Machine-learning estimates (not first-principles results):

We ran ML-DFT-HSE06 on an indium-on-calcium substitution in huntite CaMg$_3$(CO$_3$)$_4$ (remark: further charges may be stable) and found that its (0/−) defect level above the top of the valence band is 4.29 eV.
When the (10$\bar{1}$0) face of Zr$_2$Mg$_6$P$_3$ (No. 189) is calculated with ML-DFT-r2SCAN, the surface energy per unit area is 0.84 J/m2.
When a-Ta$_{19.1}$Bi$_{6.9}$Hf$_{5.3}$O$_{68.7}$ is calculated with ML-r2SCAN+rVV10 (remark: a learned potential made the glass), the density is 8.25 g/cm³.
When Li$_6$SeS$_3$ (No. 148) is calculated with ML-r2SCAN+rVV10 (remark: without LO-TO splitting), the highest phonon wavenumber at q = 0 (without LO–TO splitting) is 463 cm^-1.
We ran ML-DFT-r2SCAN on Ta2Ti2NiPt2Rh (P4/mmm) and found that its predicted E$_{gap}$ is 0.00 eV.
We ran ML-DFT-r2SCAN on the CoGa$_3$/GaP (110) metal-semiconductor junction and found that its interface energy is 0.99 J/m2.
We ran ML-r2SCAN+rVV10 on C$_7$H$_{12}$AgNO$_3$S (No. 5) (remark: without LO-TO splitting) and found that its highest phonon wavenumber at q = 0 (without LO–TO splitting) is 3321 cm^-1.
When amorphous tin-indium-selenium (16 at.% Sn, 14 at.% In and 70 at.% Se) is calculated with ML-r2SCAN+rVV10 (remark: a learned potential made the glass), the E is 24.9 GPa.
We ran ML-r2SCAN+rVV10 on amorphous germanium-antimony-sulfur (58 at.% Ge, 18 at.% Sb and 24 at.% S) (remark: a learned potential made the glass) and found that its E is 51.8 GPa.
We ran ML-r2SCAN+rVV10 with HSE06 band edges on the As$_2$O$_5$ (100)/CuAlTe$_2$ (110) interface and found that its barrier height for holes going from As$_2$O$_5$ to CuAlTe$_2$ is -3.40 eV.
When the (10$\bar{1}$0) face of SrAg$_3$Pt$_3$ (No. 186) is calculated with ML-DFT-r2SCAN, the E$_{vac}$ − E$_F$ is 3.41 eV.
When the KNbO$_3$/Ba$_{0.5}$Sr$_{0.5}$TiO$_3$ heterojunction, strained to K$_{0.5}$Na$_{0.5}$Ta$_{0.5}$Nb$_{0.5}$O$_3$ (001) is calculated with an ML model of a dielectric-dependent hybrid + SOC (remark: this method failed a lab check), the barrier height for electrons going from KNbO$_3$ to Ba$_{0.5}$Sr$_{0.5}$TiO$_3$ is 0.58 eV.
We ran ML-DFT-r2SCAN on Na$_2$SrGeSb$_2$(PO$_4$)$_6$ (No. 12) and found that its ε$_s$ is 8.0.
When the Sr_Hf–Hf_Sr double antisite in Sr$_3$HfV$_2$O$_9$ (No. 164) (charge: 0) is calculated with ML-DFT-r2SCAN, the E$_f$ (close antisite pair) is 4.01 eV.
When Ba$_2$CaSnSe$_4$ (No. 10) is calculated with ML-DFT-HSE06, the predicted E$_{gap}$ is 2.14 eV.
When LaTa(PO4)2(SO4) (Cc) is calculated with ML-DFT-r2SCAN, the CBM effective mass is 5.5 mₑ.